# A fitted model's guesses for known or invented materials

We ran ML-r²SCAN+rVV10 on 1L WSe2 contacted by RhTe2 and found that its rigid work of separation is 0.32 J m-2.
We ran ML-r²SCAN+rVV10 on 1L arsenene contacted by Ag (110) and found that its rigid work of separation is 0.84 J m-2.
We ran ML-r²SCAN+rVV10 on 1L Bi2Se3 contacted by PdBi2 and found that its rigid work of separation is 0.40 J m-2.
When 1L MoSSe (Se side down) contacted by PdTe2 is calculated with ML-r²SCAN+rVV10, the rigid work of separation is 0.30 J m-2.